A fitted model's guesses (not simulated directly):

compound  symmetry  theory  remark  result
amorphous Si48La42B10 oxide  -  ML-r2SCAN with HSE06's shift  a learned potential made the glass; this method failed a lab check  predicted Tauc gap 6.4 eV
Ba<sub>3</sub>SnO  Pm-3m  ML-r2SCAN, quasi-harmonic to first order  -  average linear CTE at 300 K (r2SCAN) 16 10⁻⁶/K
β-In<sub>0.5</sub>Al<sub>1.5</sub>O<sub>3</sub>/β-Al<sub>0.25</sub>In<sub>0.5</sub>Ga<sub>1.25</sub>O<sub>3</sub> heterojunction, coherently strained to (001)-oriented β-Al<sub>1.5</sub>In<sub>0.5</sub>O<sub>3</sub>  -  an ML model of a dielectric-dependent hybrid + SOC  this method failed a lab check  valence band lineup (first layer measured from the second layer) -0.5 eV
YAs contact to CdS(10-10)  -  ML-DFT (r2SCAN)  -  energy per unit interface area -0.6 J m⁻²